Surrogate-model predictions

ML-HSE06 run on ZrO2 (P21/c), Zr-site Al with an adjacent Zr vacancy carrying total charge -5, monoclinic finished: long-range migration barrier = 2.27 eV
surrogate HSE06 run on zinc-blende ZnS, Si in interstitial configuration with charge +2 finished: migration barrier = 0.94 eV
ML-estimated r2SCAN run on litharge-type SnO, interstitially diffusing Be in charge state +2 finished: long-range migration barrier = 0.72 eV
ML-estimated HSE06 run on GaP (F-43m), Ba_Ga + V_Ga complex, q = -4, zinc-blende finished: migration energy = 2.53 eV
surrogate r2SCAN run on Si (Fd-3m), C_Si + V_Si complex, q = 0, diamond-cubic finished: energy barrier for diffusion (excluding formation) = 2.44 eV
ML-r2SCAN run on orthorhombic Si2N2O, diffusing Sn interstitials [0] finished: kinetic barrier to long-range diffusion = 0.82 eV
ML-r2SCAN run on TiN (Fm-3m), substitutional Sn on the N sublattice diffusing with a N vacancy, rock-salt finished: activation energy for migration = 3.93 eV
surrogate HSE06 run on SiC (F-43m), Fe on the C site paired with a C vacancy in the +3 charge state, 3C finished: long-range migration barrier = 6.27 eV